Estimates, from a fitted model

pretty sure the ML-estimated bandgap of Ag2Se0.5S0.5 [P212121, No. 19] is 0.35 eV
ML-estimated lattice constant a of YbScBi (P63/mmc) is 4.504 Å at RT.